Estimates, from a fitted model

# ML-estimated Young's modulus [GPa]; ML-estimated bulk modulus K [gigapascals]; ML-estimated enthalpy of formation from the elements [eV/atom]
Cr0.4W0.6: 352 268 0.05
Co2 Eu1 Pt3: 188 159 -0.49
Al1 Cd9 La2: 64 59 -0.29
Cu1 Ge2 Mg1 O6: 162 111 -2.00
Fe0.99Ni0.01 (Im-3m, cubic): 203 160 0.00
K6 Lu1 O13 V1 Zr3: 99 72 -2.96
SiB0.015Ir0.0203C0.9967: 402 205 -0.31
Nb4.8Ni8.2: 220 202 -0.24